# Values estimated by a neural network for known or invented materials

Al2Ge2O7(110) deposited on Ge(110), fit 2
functional: ML-r2SCAN+rVV10
closest atomic contact across the interface: 1.89 Å

C2/m CuAl(10-1) on P63/mmc CuAlO2(10-10)
functional: ML-r2SCAN+rVV10
closest atomic contact across the interface: 1.82 Å